Values estimated by a neural network for possibly hypothetical materials

[ML-r2SCAN with HSE06 band edges] Ti2GeO6 (Pnnm), Gd-on-Ti substitution (Gd(Ti)) (remark: further charges may be stable; 4f levels left out): transition level above valence band (0/-1) = 0.74 eV